Output of a DFT surrogate for materials that may not exist.

orthorhombic C10H11Cl4CsB2 in Cmc2_1; ML-r2SCAN meta-GGA; bandgap (r2SCAN, SOC not included): 4.4 eV
triclinic CuC4N10H10Br2 in P-1; ML-r2SCAN meta-GGA; bandgap (r2SCAN, SOC not included): 1.4 eV